Estimates, from a fitted model

For each compound: ML-estimated Debye characteristic temperature [K]; ML-estimated bulk modulus [GPa]; ML-estimated formation enthalpy [eV atom⁻¹]
PrSbSe 241 68 -1.57
SbH6Hg3N 142 18.7 0.05
MnFe(AsO4)(OH) 402 79 -1.61
N2H8OsF6 313 23.0 -1.24
TiNbVN3 736 282 -1.41
BaSrFeO4 393 113 -2.54
In2Sn 126 41.6 -0.04
La2FeNiO5 369 131 -2.71
HfAs2 347 129 -0.85
Sr2CuTe0.48W0.52O6 392 132 -2.34
CeIrSn3 219 90 -0.66
Pr3Pt4 188 109 -1.11
Pr0.98Nb0.81Te0.968Se0.242 213 68 -1.16
Mn4NiSi 488 133 -0.26
Mg2TmSb2 262 47.1 -0.75
LaNbPO 333 120 -2.23
Nb5In2Al (I4/mcm) 309 148 -0.16
Hf0.9Ta0.1 (P63/mmc) 198 108 -0.05
Sr2CuTe0.82W0.18O6 395 129 -2.22
HfTaTi (Im-3m) 172 117 -0.03
V0.03Nb0.97 270 172 -0.03
La3Co4Sn12.56In0.44 260 84 -0.43
K5Se3 201 22.2 -1.27
CuTbAs2H2NO7 327 58 -1.56